the largely disordered Hf$_{3}$Ti/Al$_{2}$O$_{3}$ interface, with 2 interfacial O atoms per nm² was studied in ML-DFT-r2SCAN (remark: a learned potential made the glass), where its rigid work of separation equals 3.73 J m-2.